{"compound": "LiCs3Te2O8", "space_group": "P4/mmm, No. 123", "method": "ML-DFT-HSE06", "estimated band gap E_g [eV]": 3.9}